Machine-learning estimates, not calculations

According to surrogate r2SCAN+rVV10, a monoclinic TiS3(001)/HfO2(001) (Pbca) junction has an interfacial work of separation of 0.31 J/m2.

According to surrogate r2SCAN+rVV10, C2/m Nb6C5(11-1) on Pm-3m SmRh(100) has an interfacial work of separation of 3.94 J/m2.

According to surrogate r2SCAN+rVV10, P63/mmc MoSe2(0001) on P212121 BaSiO3(001) has an interfacial work of separation of 0.33 J/m2.

According to surrogate r2SCAN+rVV10, a rhombohedral LaCuO3(01-12)/tetragonal Sr4As2O(001) junction (remark: this method failed a lab check: work of separation) has an interfacial work of separation of 2.25 J/m2.

At the surrogate r2SCAN+rVV10 level, a D022 NbGa3(112)/fcc Cu(111) junction shows an interfacial work of separation of 2.96 J/m2.

According to surrogate r2SCAN+rVV10, a hexagonal AlN(10-10)/corundum-type Mg4Nb2O9(0001) junction has an interfacial work of separation of 2.12 J/m2.

At the surrogate r2SCAN+rVV10 level, a tetragonal CuAl2(110)/rhombohedral RbSmS2(0001) junction (remark: this method failed a lab check: work of separation) shows an interfacial work of separation of 0.28 J/m2.

At the surrogate r2SCAN+rVV10 level, P-6m2 ZrTe(11-20) on Fm-3m Ag(111) shows an interfacial work of separation of 1.45 J/m2.

At the surrogate r2SCAN+rVV10 level, I4/mmm SrO2(001) on P2/c ScNbO4(110) shows an interfacial work of separation of 0.5 J/m2.

According to surrogate r2SCAN+rVV10, Pnnm InS(010) on R-3m RbPrSe2(0001) has an interfacial work of separation of 0.41 J/m2.

According to surrogate r2SCAN+rVV10, a cubic LaSe(100)/fluorite-type PtIn2(110) junction has an interfacial work of separation of 1.52 J/m2.

According to surrogate r2SCAN+rVV10, Fd-3m TiW(110) [bcc (110)] on Cmcm ScGe(111) has an interfacial work of separation of 3.74 J/m2.

At the surrogate r2SCAN+rVV10 level, a bcc Mo(110)/orthorhombic CsS(010) junction (remark: this method failed a lab check: work of separation) shows an interfacial work of separation of 1.42 J/m2.

According to surrogate r2SCAN+rVV10, R-3m PtTe(0001) on P63/mmc Sc2O2S(0001) (remark: this method failed a lab check: work of separation) has an interfacial work of separation of 0.31 J/m2.

At the surrogate r2SCAN+rVV10 level, the β-YF3-type YF3(010)–Rh(001) interface (remark: this method failed a lab check: a work of adhesion's change between two substrates) shows an interfacial work of separation of 0.58 J/m2.

According to surrogate r2SCAN+rVV10, an α2-Ti3Al(20-21)/bcc Na(110) junction has an interfacial work of separation of 1.19 J/m2.